Formula, Symmetry, Case, Functional, Remark, Result
CoRu2O5, Cmcm, "neutral O vacancy, O-rich", ML-r²SCAN+U, -, formation enthalpy 3.39 eV
Au3La3Sb6Sn2, "Pm, #6", -, ML-r²SCAN+rVV10, -, bulk modulus B 70 GPa
amorphous Ti-Zn-B-O (cation ratio Ti:Zn:B = 64:28:8), -, -, ML-r²SCAN+rVV10, a learned potential made the glass, material density 4.20 g/cm³
MnGa2, Pmm2, "neutral Mn vacancy, Mn-rich", ML-r2SCAN, -, formation enthalpy 0.89 eV
amorphous Ge29Si12Se43Te16, -, -, ML-r²SCAN+D3, a learned potential made the glass, form. energy -0.16 eV atom⁻¹
C24H16Cl2Cu2N2O2 (112), "P-1, #2", -, ML-r2SCAN, -, valence band maximum below the vacuum level 5.23 eV
amorphous Al-Mg-Ta-O (cation ratio Al:Mg:Ta = 72:20:8), -, -, ML-r2SCAN, a learned potential made the glass, form. energy -3.07 eV atom⁻¹
Nb5Pt2Ta4, "C2/m, #12", "neutral vacancy on the Nb sublattice (VNb), Nb-rich conditions", ML-r2SCAN, -, formation enthalpy 2.74 eV
"junction between InSb0.125As0.875 and In0.375Al0.625As0.4375Sb0.5625, coherently strained to (001)-oriented GaSb", -, -, ML-HSE06+SOC, this method failed a lab check, ΔEc (In0.375Al0.625As0.4375Sb0.5625 relative to InAs0.875Sb0.125) 1.06 eV
Au5Ge2Te7, "C2, #5", -, ML-r²SCAN+rVV10, -, E_f -0.02 eV atom⁻¹
amorphous Ta/Si-doped MgO (16 cation % Ta and 3 cation % Si), -, -, ML-r2SCAN, a learned potential made the glass, estimated electronic band gap taking tail states into account 3.81 eV
"junction between Cd0.5Mg0.5S0.625Te0.375 and GaSb0.875As0.125, coherently strained to (001)-oriented InAs", -, -, ML-HSE06+SOC, this method failed a lab check, ΔEv (Cd0.5Mg0.5S0.625Te0.375 relative to GaAs0.125Sb0.875) -1.37 eV
NiMgZnF6, P-31c, -, ML-r2SCAN, -, ε∞ 2.35
ordered Cd0.75Zn0.25Te, "I-42m, #121", "H interstitial (H_i), in the growth regime where the defect forms most readily", ML-r²SCAN+rVV10 with HSE06 band edges, further charges may be stable, formation energy with the Fermi level at midgap 2.01 eV
P63/mmc La(0001) on P4/nmm Bi2OS2(001), -, -, ML-r²SCAN+rVV10, this method failed a lab check, work per unit area to separate the interface into two free surfaces 2.35 J/m^2
amorphous Bi-Ta-Al-Zr-O (cation ratio Bi:Ta:Al:Zr = 28:26:25:21), -, -, ML-r²SCAN+rVV10, a learned potential made the glass, E-modulus 92 GPa
"junction between GaSb0.8125As0.1875 and In0.4375Al0.5625As0.6875Sb0.3125, coherently strained to (001)-oriented InP", -, -, ML-HSE06+SOC, this method failed a lab check, ΔEv (GaAs0.1875Sb0.8125 relative to In0.4375Al0.5625As0.6875Sb0.3125) 0.58 eV
Cu9Lu3Pt2, "Imm2, #44", -, ML-r2SCAN, -, electron-phonon resistivity at 300 K 18.1 micro-ohm cm
V3Ru/a-ZrO2, -, -, ML-r2SCAN, a learned potential made the glass; this method failed a lab check, effective work function 4.02 eV
ordered TiVCrSi0.5Ge0.5, "Pmmm, #47", -, ML-r2SCAN, -, E_f -0.37 eV atom⁻¹
Be3HgP12 (20-3), "C2/m, #12", from the bulk band edges, ML-HSE06, -, valence band maximum below the vacuum level 5.45 eV
Ca2GaN3Sn, "Cmc21, #36", -, ML-r2SCAN, -, E_f -0.73 eV atom⁻¹
amorphous B74Mg26 oxide, -, -, ML-r²SCAN+rVV10, a learned potential made the glass, energy of formation from the elements -2.65 eV atom⁻¹
"junction between β-Ga0.5Al1.5O3 and β-Ga1.25Al0.75O3, coherently strained to (010)-oriented β-Ga2O3", -, -, an ML model of a dielectric-dependent hybrid+SOC, this method failed a lab check, ΔEv (β-Al1.5Ga0.5O3 relative to β-Al0.75Ga1.25O3) -0.15 eV